Estimates for ideal, clean interfaces

Mn2Au(103) (I4/mmm) covered by Pd3S(110) (Cmcm)
functional: surrogate r2SCAN+rVV10
interface separation energy: 2.83 J m-2

TaRu(110) (P4/mmm) covered by ErMg(100) (Pm-3m)
functional: surrogate r2SCAN+rVV10
interface separation energy: 3.35 J m-2

BaNiO3(11-20) (P63/mmc) covered by Nb4O5(100) (P42/nmc)
functional: surrogate r2SCAN+rVV10
remark: this method failed a lab check: work of separation
interface separation energy: 3.4 J m-2

YScO3(100) (Pnma) covered by Ni2B(101) (I4/mcm)
functional: surrogate r2SCAN+rVV10
remark: this method failed a lab check: work of separation
interface separation energy: 1.8 J m-2

Rh(110) (Fm-3m) covered by SrHg(110) (Pm-3m)
functional: surrogate r2SCAN+rVV10
interface separation energy: 3.15 J m-2

Ir3Si(101) (I4/mcm) covered by TmTl(111) (Pm-3m)
functional: surrogate r2SCAN+rVV10
interface separation energy: 3.75 J m-2

Ba3P14(010) (P21/c) covered by CdTe(100) (F-43m)
functional: surrogate r2SCAN+rVV10
interface separation energy: 0.61 J m-2

ScNiSb(110) (F-43m) covered by Sn(100) (I41/amd)
functional: surrogate r2SCAN+rVV10
remark: this method failed a lab check: work of separation
interface separation energy: 1.46 J m-2

R3m CsGeI3(11-20) on I-42d AgGaS2(101)
functional: surrogate r2SCAN+rVV10
interface separation energy: 0.31 J m-2

RbAgO(101) (I4/mmm) covered by Pd2B(101) (Pnnm)
functional: surrogate r2SCAN+rVV10
remark: this method failed a lab check: work of separation
interface separation energy: 0.83 J m-2

VFeSb(110) (F-43m) covered by Sn(101) (I41/amd)
functional: surrogate r2SCAN+rVV10
remark: this method failed a lab check: work of separation
interface separation energy: 1.99 J m-2

I41/a BaMoO4(112) on Fd-3m La2Sn2O7(100)
functional: surrogate r2SCAN+rVV10
interface separation energy: 0.91 J m-2

LaYO3(100) (Pnma) covered by BaSnO3(100) (Pm-3m)
functional: surrogate r2SCAN+rVV10
interface separation energy: 1.7 J m-2

SrZn2As2(0001) (P-3m1) covered by CaIn2P2(0001) (P63/mmc)
functional: surrogate r2SCAN+rVV10
interface separation energy: 1.2 J m-2

CoPt(100) (P4/mmm) covered by NbPd3(101) (I4/mmm)
functional: surrogate r2SCAN+rVV10
interface separation energy: 5.31 J m-2

Ni3Sn4(001) (C2/m) covered by NiB(010) (Cmcm)
functional: surrogate r2SCAN+rVV10
interface separation energy: 2.67 J m-2

SrPd2(110) (Fd-3m) covered by PdHg(110) (P4/mmm)
functional: surrogate r2SCAN+rVV10
interface separation energy: 2.17 J m-2

P63/mmc CuScO2(11-20) on I-42d CuGaS2(101)
functional: surrogate r2SCAN+rVV10
interface separation energy: 1.12 J m-2

MnAs(10-10) (P63/mmc) covered by Co(0001) (P63/mmc)
functional: surrogate r2SCAN+rVV10
interface separation energy: 2.53 J m-2

TaN(10-10) (P-6m2) covered by Hf3Si2(110) (P4/mbm)
functional: surrogate r2SCAN+rVV10
interface separation energy: 4.06 J m-2

LaOF(100) (P4/nmm) covered by Cu2O(110) (Pn-3m)
functional: surrogate r2SCAN+rVV10
interface separation energy: 1.81 J m-2

FeNi3(100) (Pm-3m) covered by ZrN(100) (Fm-3m)
functional: surrogate r2SCAN+rVV10
interface separation energy: 3.09 J m-2

SrSe(100) (Fm-3m) covered by Pd3S(001) (Cmcm)
functional: surrogate r2SCAN+rVV10
remark: this method failed a lab check: work of separation
interface separation energy: 1.36 J m-2

PbF2(111) (Fm-3m) covered by BaMoO4(101) (I41/a)
functional: surrogate r2SCAN+rVV10
interface separation energy: 0.48 J m-2

AlSb(110) (F-43m) covered by Ti2O(01-11) (P-3m1)
functional: surrogate r2SCAN+rVV10
remark: this method failed a lab check: work of separation
interface separation energy: 1.6 J m-2

InN(10-10) (P63mc) covered by AlInN2(100) (Pmc21) [wurtzite (11-20)]
functional: surrogate r2SCAN+rVV10
interface separation energy: 2.05 J m-2

Co(0001) on Bi2O3(−101) (bismite structure)
functional: surrogate r2SCAN+rVV10
remark: this method failed a lab check: a work of adhesion's change between two substrates
work of interfacial separation per unit area: 1.16 J m-2

LaPd3(111) (Pm-3m) covered by Pt(111) (Fm-3m)
functional: surrogate r2SCAN+rVV10
interface separation energy: 3.46 J m-2

V3Ge(111) (Pm-3n) covered by SiTe2(10-10) (P-3m1)
functional: surrogate r2SCAN+rVV10
interface separation energy: 3.09 J m-2

Pm-3m TmTl(111) on Fm-3m ScSe(100)
functional: surrogate r2SCAN+rVV10
interface separation energy: 1.2 J m-2

ZrO2(110) (polar orthorhombic hafnia type) with a Tl(0001) overlayer
functional: surrogate r2SCAN+rVV10
remark: this method failed a lab check: a work of adhesion's change between two substrates
work of interfacial separation per unit area: 0.64 J m-2

wolframite-type ZnWO4(010) with a NiAl(110) overlayer
functional: surrogate r2SCAN+rVV10
remark: this method failed a lab check: a work of adhesion's change between two substrates
work of interfacial separation per unit area: 1.05 J m-2